compound; space group; theory; light transmittance τv of a 10 nm layer [%]
Sr3La3Cu2Pd3Se12; Pmmn; ML-r²SCAN+rVV10; 51
Zr2GeSn; P21/m, No. 11; ML-r2SCAN meta-GGA; 27
Y4IrSe3; I4/mmm; ML-r2SCAN meta-GGA; 56
ZnCo3Nb2; P4/mmm, No. 123; ML-r2SCAN meta-GGA; 18
Mo2CrSe4S2; Pc, No. 7; ML-r²SCAN+rVV10; 35
BaAu4Ga8; I4/mmm; ML-r2SCAN meta-GGA; 15
CuHfSnS4; Imma; ML-r2SCAN meta-GGA; 48
ZnCu4Ti; F-43m, No. 216; ML-r2SCAN meta-GGA; 20
Sc2GeAl; Pmma, No. 51; ML-r2SCAN meta-GGA; 22
IrLa2Ge3; Pmm2, No. 25; ML-r2SCAN meta-GGA; 26
Pt3Pa2Np4Se18; I4/mmm, No. 139; ML-r²SCAN+rVV10; 42
Ba3Mg9Cu2; Immm; ML-r2SCAN meta-GGA; 36
PrMgAu5; I-4m2; ML-r2SCAN meta-GGA; 27
Zr6PdPt; I4/mmm; ML-r2SCAN meta-GGA; 21
Sr2RuPt; P21/m; ML-r2SCAN meta-GGA; 33
Pd3Zr2Ti2; Imm2; ML-r2SCAN meta-GGA; 24
ZrSiCu2; P4/mmm; ML-r2SCAN meta-GGA; 26
Zn2NiSe4; Fd-3m, No. 227; ML-r2SCAN meta-GGA; 57
TiIrGe; Pnma; ML-r2SCAN meta-GGA; 21
titanium(IV) carbide; Fm-3m, No. 225; ML-r2SCAN meta-GGA; 26
SrMgZn2Ga2; P-3m1; ML-r2SCAN meta-GGA; 16
Ti2As; P63/mmc, No. 194; ML-r2SCAN meta-GGA; 24
Al2Rh4CoGe; P4/mmm, No. 123; ML-r2SCAN meta-GGA; 22
Ga2Rh2Ti; P-3m1, No. 164; ML-r2SCAN meta-GGA; 22
Ca8La; I4/mmm; ML-r2SCAN meta-GGA; 54
HfTh4Ge3; I4/mcm, No. 140; ML-r2SCAN meta-GGA; 22
In2Cu3La; P63mc, No. 186; ML-r2SCAN meta-GGA; 23
KIn3Ge2; C2/m; ML-r2SCAN meta-GGA; 16
Gd2Mn6Zn3Ga4Cu3; P4mm; ML-r2SCAN meta-GGA; 25
TiCaB3; P21/m, No. 11; ML-r2SCAN meta-GGA; 35
RhCu18Zn4Al5Ba6; P-3m1, No. 164; ML-r2SCAN meta-GGA; 34
Ir5WZr6; Immm, No. 71; ML-r2SCAN meta-GGA; 20